Surrogate-model predictions

{"formula": "Cmcm NbB(001) on Pnma ThS2(100)", "xc": "ML-predicted r2SCAN+rVV10", "remark": "this method failed a lab check: work of separation", "work of separation per unit area [J/m²]": 1.48}